Crystal, Space group, System, Method, Remark, Result
monoclinic nickel aluminum phosphide (Ni2AlP), No. 14, -, ML-r2SCAN+rVV10, -, formation energy -0.59 eV per atom
rhombohedral yttrium oxide (YO), No. 166, -, ML-r2SCAN, -, predicted band gap 0.00 eV
Mg0.125Cd0.125Zn0.75O/Ga0.4375Al0.5625N heterojunction grown on GaN(10−10), -, -, ML-HSE06 + spin-orbit coupling, this method failed a lab check, hole barrier from the first layer into the second 0.35 eV
tetragonal lithium magnesium aluminum phosphide (LiMgAlP2), No. 82, "V_P center, Δμ at the growth limit of lowest defect ΔH_f", ML-r2SCAN with HSE06 band edges, further charges may be stable, formation energy with Fermi level in mid gap 1.85 eV